Machine-learning estimates, not calculations

{"formula": "YIr2(111)/Ga4GeO8(20-1)", "xc": "surrogate r2SCAN+rVV10", "remark": "this method failed a lab check: work of separation", "work of separation [J/m²]": 1.49}
{"formula": "R-3c AlF3(10-14) on Fm-3m AgBr(110)", "xc": "surrogate r2SCAN+rVV10", "work of separation [J/m²]": 0.47}
{"formula": "Pmmn RuB2(110) on P4/nmm LaSF(001)", "xc": "surrogate r2SCAN+rVV10", "remark": "this method failed a lab check: work of separation", "work of separation [J/m²]": 1.16}
{"formula": "Ce(111)/Ta2O5(100)", "xc": "surrogate r2SCAN+rVV10", "remark": "this method failed a lab check: a work of adhesion's change between two substrates", "work of separation [J/m²]": 1.98}
{"formula": "HfIr3(100)/HoMg(100)", "xc": "surrogate r2SCAN+rVV10", "work of separation [J/m²]": 4.75}
{"formula": "TiSi(210)/LiPb(10-11)", "xc": "surrogate r2SCAN+rVV10", "work of separation [J/m²]": 1.31}
{"formula": "Im-3m Ta(100) on Pm-3m RbGeI3(110)", "xc": "surrogate r2SCAN+rVV10", "remark": "this method failed a lab check: work of separation", "work of separation [J/m²]": 2.25}
{"formula": "Sc(0001)/GaN(10−10)", "xc": "surrogate r2SCAN+rVV10", "remark": "this method failed its lab check", "work of separation [J/m²]": 3.14}
{"formula": "HfB2(10-11)/SrMg2Sb2(10-11)", "xc": "surrogate r2SCAN+rVV10", "remark": "this method failed a lab check: work of separation", "work of separation [J/m²]": 1.55}
{"formula": "Pm-3m TiRu(110) on Pnma HfSi(001)", "xc": "surrogate r2SCAN+rVV10", "work of separation [J/m²]": 3.6}
{"formula": "NiSb2(010)/ThO2(111)", "xc": "surrogate r2SCAN+rVV10", "remark": "this method failed a lab check: work of separation", "work of separation [J/m²]": 0.47}
{"formula": "ScPt3(111)/ZrRh3(110)", "xc": "surrogate r2SCAN+rVV10", "work of separation [J/m²]": 3.74}
{"formula": "P42/mnm MgF2(100) on I4/mmm Ba2SnO4(001)", "xc": "surrogate r2SCAN+rVV10", "work of separation [J/m²]": 0.27}
{"formula": "RbTmO2(10-14)/TiO2(101) (I4_1/amd)", "xc": "surrogate r2SCAN+rVV10", "work of separation [J/m²]": 1.02}
{"formula": "TiB2(10-12)/Zn2SnO4(001) [spinel (100)]", "xc": "surrogate r2SCAN+rVV10", "remark": "this method failed a lab check: work of separation", "work of separation [J/m²]": 3.01}
{"formula": "C2/m Ni3Sn4(100) on P63/mmc InGaO3(10-12)", "xc": "surrogate r2SCAN+rVV10", "remark": "this method failed a lab check: work of separation", "work of separation [J/m²]": 1.54}
{"formula": "Ti5Te4(100)/ZrRu(100)", "xc": "surrogate r2SCAN+rVV10", "work of separation [J/m²]": 2.61}
{"formula": "ZrRh3(100)/HoTl(110)", "xc": "surrogate r2SCAN+rVV10", "work of separation [J/m²]": 3.93}
{"formula": "LaCuOS(101)/SnTe(111)", "xc": "surrogate r2SCAN+rVV10", "work of separation [J/m²]": 0.69}
{"formula": "Cu3Au(111)/ZrMo2(111)", "xc": "surrogate r2SCAN+rVV10", "work of separation [J/m²]": 3.88}
{"formula": "CuSe2(010)/ThGe(100)", "xc": "surrogate r2SCAN+rVV10", "work of separation [J/m²]": 1.61}
{"formula": "CaTi2O4(010)/LuVO4(110)", "xc": "surrogate r2SCAN+rVV10", "remark": "this method failed a lab check: work of separation", "work of separation [J/m²]": 1.74}
{"formula": "YbSi2(10-11)/La2TiO5(001)", "xc": "surrogate r2SCAN+rVV10", "remark": "this method failed a lab check: work of separation", "work of separation [J/m²]": 1.25}
{"formula": "tetragonal ZrO2(001)/NaH(100)", "xc": "surrogate r2SCAN+rVV10", "work of separation [J/m²]": 0.53}
{"formula": "TaB2(0001)/TiSi2(010) (Fddd)", "xc": "surrogate r2SCAN+rVV10", "work of separation [J/m²]": 4.56}
{"formula": "ScB12(111)/MoSi2(110)", "xc": "surrogate r2SCAN+rVV10", "work of separation [J/m²]": 4.23}
{"formula": "KLaTe2(01-12)/HfS2(0001)", "xc": "surrogate r2SCAN+rVV10", "work of separation [J/m²]": 0.15}
{"formula": "ScTe(10-13)/Re(10-10)", "xc": "surrogate r2SCAN+rVV10", "work of separation [J/m²]": 3.01}
{"formula": "Zr5Al3C(10-10)/MgAu(110)", "xc": "surrogate r2SCAN+rVV10", "work of separation [J/m²]": 2.67}
{"formula": "W(110)/MgF2(100)", "xc": "surrogate r2SCAN+rVV10", "remark": "this method failed a lab check: a work of adhesion's change between two substrates", "work of separation [J/m²]": 0.65}
{"formula": "P21/m MoTe2(001) on Pnma Co2Si(101)", "xc": "surrogate r2SCAN+rVV10", "work of separation [J/m²]": 1.49}
{"formula": "Fm-3m ScB12(110) on P4/mmm NbIr(101)", "xc": "surrogate r2SCAN+rVV10", "work of separation [J/m²]": 4.52}